TiZn2 on Si(110) was studied in ML-r2SCAN with HSE06 band edges (remark: this method failed a lab check), where its electron barrier height equals 0.35 eV.
ScIr2 on In2AsP(001) was studied in ML-r2SCAN with HSE06 band edges (remark: this method failed a lab check), where its electron barrier height equals -0.19 eV.
the WNi4–Cd2SeTe(110) interface was studied in ML-r2SCAN with HSE06 band edges (remark: this method failed a lab check), where its electron barrier height equals -0.22 eV.
ZrB12 on GaAs(110) was studied in ML-r2SCAN with HSE06 band edges (remark: this method failed a lab check), where its electron barrier height equals 0.39 eV.
Within ML-r2SCAN with HSE06 band edges, the TiP–β-Ga2O3(-201) interface (remark: this method failed a lab check) is found to have an electron barrier height of -0.18 eV.
Within ML-r2SCAN with HSE06 band edges, the LaSi–c-BN(110) interface (remark: this method failed a lab check) is found to have an electron barrier height of 2.27 eV.
Sn on GaN(0001) was studied in ML-r2SCAN with HSE06 band edges (remark: this method failed a lab check), where its electron barrier height equals 0.91 eV.
the V3Rh–InAs(110) interface was studied in ML-r2SCAN with HSE06 band edges (remark: this method failed a lab check), where its electron barrier height equals -0.43 eV.